Formula  Symmetry  Case  Theory  Result
GaS2  Cc  -  ML-r²SCAN+rVV10  net magnetic moment μ 0.000 μB per atom
Sn₂MnSr₂O₈  C2/m, no. 12  calculated at 300 K  ML-r²SCAN+U  frequency at 90% cumulative lattice thermal conductivity 155 cm-1
Pd6Sn2Ge  P-62m  -  ML-r2SCAN  lowest volume plasmon energy Ep 14.1 eV
Zn₃Na₃Si₂Ge₂As₇  P-62m, no. 189  -  ML-r²SCAN+rVV10 and r²SCAN  maximum thin-film energy harvesting figure of merit 0.27 GPa
SnHgCu₂Te₄  Pnma, no. 62  -  ML-r²SCAN+rVV10  reflectivity at the dip 31.6 %
TmRbO₂  R-3m, no. 166  -  ML-r²SCAN+rVV10 and r²SCAN  ΣI_IR 2459 km/mol
AlCsGeO₄  Imm2, no. 44  -  ML-r2SCAN  r2SCAN band gap before spin-orbit correction 4.79 eV
Sb3Te4As9Pt6Au2  I4/mmm  -  ML-r2SCAN  cohesion energy calculated with SO coupling 3.60 eV per atom